Output of a DFT surrogate for real and hypothetical materials (not calculations).

Co₃SnGePd₃ in F-43m | ML-PBEsol | electronic DOS g(EF) 0.64 per eV per atom
Ba3In4O9 in P213 | ML-r2SCAN shifted to the HSE06 gap | direct absorption onset at α = 10 μm⁻¹ 4.28 eV